These calculated values have been blurred a little, so none is exact.

For a gallium-for-hafnium substitution complexed with an yttrium-for-zirconium substitution in ordered Hf0.5Zr0.5O2 (Pc, alloy in an ordered configuration) (remark: Ga_Hf–Y_Zr(-4) can rearrange into a lower defect; some electrons of Ga_Hf–Y_Zr(-4) may be the host's own; the host may rearrange around Ga_Hf–Y_Zr(-4)), the transition level above valence band (-2/-4) expected from approximate HSE06 is 5.49 eV.
This section concerns interstitial arsenic (As(i)) diffusion in anatase titania (I41/amd, net charge +5), whose migration barrier (in all three dimensions) in approximate r2SCAN is 1.72 eV.
Going by approximate HSE06+SOC, the shift of the electron barrier for P for Si in the film (site 3, with 5 Ti and 2 Ge as neighbours) at a contact of amorphous Ti0.62(Si,Ge)0.38 on Si0.5Ge0.5, sample 1 should be about -0.26 eV.
For the partition energy (inside Si0.5Ge0.5 less inside Si) of Al in place of Ge or Si at the interface of Si0.5Ge0.5 on Si(001) (1.69×10¹⁴ per cm²) (remark: the alloy is an ordered stand-in), approximate r2SCAN yields about -0.47 eV.
The conduction offset (film less substrate) obtained with approximate r²SCAN+rVV10 with HSE06 band edges for P4mm PbTiO3(100) on P21/m Bi2In4S9(100) is about 0.66 eV.
Within the approximate PBE0 approximation, the transition level above valence band (0/-1) for a zirconium-for-silicon substitution complexed with an oxygen-site vacancy in low quartz (silicon dioxide) takes the value 7.63 eV.
